## BiO6RhW in P3, no. 143, (0001) slab, from the bulk band edges
ML-r²SCAN results
ionization energy: 4.4 eV

## Hg3S4Tl2 in C2/c, no. 15, (100) slab, from the bulk band edges
ML-r2SCAN+rVV10 results
ionization energy: 5.4 eV

## bismuth tantalate in P-1, no. 2, (010) slab, from the bulk band edges
ML-r²SCAN results
ionization energy: 5.5 eV

## Ca2CuO3 in P-3m1, (10-11) surface, from the bulk band edges
ML-r²SCAN results
ionization energy: 3.4 eV

## GeN3Sr3 in R-3, no. 148, (01-12) slab, from the bulk band edges
ML-HSE06 results
ionization energy: 2.9 eV

## tin telluride in Cmc21, no. 36, (010) slab, from the bulk band edges
ML-r2SCAN+rVV10 results
ionization energy: 4.4 eV

## K2Bi2US6 in C2/m, (100) surface, from the bulk band edges
ML-HSE06 results
ionization energy: 4.9 eV

## MgO10P2Si2 in P21/c, no. 14, (100) slab, from the bulk band edges
ML-r²SCAN results
ionization energy: 9.4 eV

## bismuth thiophosphate in Ibca, no. 73, (001) slab, from the bulk band edges
ML-HSE06 results
ionization energy: 6.8 eV

## K3Pt2Te4Tl in C2, no. 5, (30-1) slab, from the bulk band edges
ML-HSE06 results
ionization energy: 4.4 eV

## Al2MoO6 in Pmn21, no. 31, (101) slab, from the bulk band edges
ML-HSE06 results
ionization energy: 8.4 eV

## CdS2Se2SiZn2 in P42/m, no. 84, (101) slab, from the bulk band edges
ML-HSE06 results
ionization energy: 6.0 eV

## BClMg2N2 in Pbca, no. 61, (101) slab, from the bulk band edges
ML-r²SCAN results
ionization energy: 5.5 eV

## cesium tellurium chloride in Fm-3m, no. 225, (110) slab, from the bulk band edges
ML-r2SCAN+rVV10 results
ionization energy: 6.6 eV

## AsCa4NS in I4mm, no. 107, (100) slab, from the bulk band edges
ML-HSE06 results
ionization energy: 3.4 eV

## bismuth sulfide in P21/m, no. 11, (100) slab, from the bulk band edges
ML-HSE06 results
ionization energy: 6.0 eV

## BaCa2Ge2MgO8 in P2, no. 3, (10-1) slab, from the bulk band edges
ML-HSE06 results
ionization energy: 7.1 eV

## Rb2Co(CN)4 in Imma, (001) surface, from the bulk band edges
ML-HSE06 results
ionization energy: 6.5 eV

## CdLiSb in P63mc, no. 186, (10-10) slab, from the bulk band edges
ML-HSE06 results
ionization energy: 3.4 eV

## SbVO5 in P4/n, (100) surface, from the bulk band edges
ML-r²SCAN results
ionization energy: 8.9 eV

## Na3SrAsRu2O8 in C2/c, (001) surface, from the bulk band edges
ML-r²SCAN results
ionization energy: 3.2 eV

## MgNiSe2 in I-42d, no. 122, (101) slab, from the bulk band edges
ML-HSE06 results
ionization energy: 6.4 eV

## BiInSe3 in Pnma, no. 62, (001) slab, from the bulk band edges
ML-r2SCAN+rVV10 results
ionization energy: 5.9 eV

## ClCuH3S3Zn in P21/m, no. 11, (001) slab, from the bulk band edges
ML-HSE06 results
ionization energy: 6.7 eV